Estimated by a model fitted to DFT

Crystal  Functional  Remark  W_sep [J m-2]
P6/mmm BaAg5(10-10) on I-42d AgInSe2(110)  surrogate r²SCAN+rVV10  this method failed a lab check: work of separation  1.5
PbTiO3(110) (Pm-3m)/Sr2NBr(10-14) (R-3m) interface  surrogate r²SCAN+rVV10  -  1.14
R3m NiS(11-20) on Pm-3m ZrRu(100)  surrogate r²SCAN+rVV10  -  3.65
CaHI(001) (P4/nmm)/SrTiO3(110) (Pm-3m) interface  surrogate r²SCAN+rVV10  -  0.27
P-62m TaN(10-11) on Fd-3m Bi2Ru2O7(100)  surrogate r²SCAN+rVV10  -  2.35
K2PtCl6(100) (Fm-3m)/SrF2(111) (Fm-3m) interface  surrogate r²SCAN+rVV10  -  0.16
F-43m TiNiSn(110) on Fm-3m K2Pt(110)  surrogate r²SCAN+rVV10  -  1.7
In(001) (I4/mmm)/WB(001) (I41/amd) interface  surrogate r²SCAN+rVV10  -  1.88
Sc2C(10-10) (P-3m1)/SrTiO3(110) (Pm-3m) interface  surrogate r²SCAN+rVV10  this method failed a lab check: work of separation  2.19
HfO2(100) (Pca21)/TlBr(100) (Pm-3m) interface  surrogate r²SCAN+rVV10  -  0.24
Li(110) (Im-3m)/Cu(110) (Fm-3m) interface  surrogate r²SCAN+rVV10  -  2.21
KAgO(101) (I4/mmm)/SnSe(111) (Cmcm) interface  surrogate r²SCAN+rVV10  -  0.55